Machine-learning estimates, not calculations

The +5 state of the Ta interstitial in TiO2 (rutile) was studied in ML-estimated r2SCAN, where its energy barrier for diffusion (excluding formation) equals 1.33 eV.

Interstitial palladium diffusion in ZrSiO4 in I41/amd (zircon-type, charge +2) was studied in ML-HSE06, where its activation energy for migration equals 0.81 eV.